Crystal & Symmetry & Functional & Remark & Predicted band gap [eV] \\
\hline
CePdSbO & P4/nmm & ML-r2SCAN & - & 0.00 \\
MnMo$_2$Ge$_6$ (manganese molybdenum germanide) & Cmcm, no. 63 & ML-optB86b-vdW & - & 0.00 \\
Ho$_2$CF$_2$ & P-3m1, no. 164 & ML-rev-vdW-DF2 & 4f levels left out & 1.07 \\
intermetallic La$_2$IrPdZn & P4/nmm, no. 129 & ML-r2SCAN & - & 0.00 \\
intermetallic CrNi & P4/mmm, no. 123 & ML-r2SCAN & - & 0.00 \\
CrSi$_{31}$O$_{64}$ & C2, no. 5 & ML-r2SCAN+rVV10 & - & 2.15 \\
Ca$_2$PtIr$_4$Si$_3$ (calcium platinum iridium silicide) & P-4m2, no. 115 & ML-r2SCAN & - & 0.00 \\
Y$_2$Mg$_9$Sc$_7$WN$_{17}$ & P2$_1$/m, no. 11 & ML-r2SCAN & - & 1.09 \\
intermetallic MgLa$_2$Zn$_2$ & P4/mbm, no. 127 & ML-r2SCAN & - & 0.00 \\
Al$_3$GaSn$_2$Br$_{16}$ (aluminum gallium tin bromide) & P222, no. 16 & ML-r2SCAN+rVV10 & - & 3.42 \\
intermetallic Ca$_3$ScAl$_8$ & R3m, no. 160 & ML-r2SCAN & - & 0.00 \\
TiTeO$_5$ & P-1, no. 2 & ML-r2SCAN+rVV10 & - & 2.47 \\
CuMnTeS & R3m, no. 160 & ML-r2SCAN & - & 0.00 \\
CeOsP$_2$ (cerium osmium phosphide) & R-3m, no. 166 & ML-r2SCAN & - & 0.00 \\
SrZn6Ga4Ag4 & P4/mmm & ML-r2SCAN & - & 0.00 \\
O8ZnIn2 & C2/m & ML-r2SCAN & - & 1.36 \\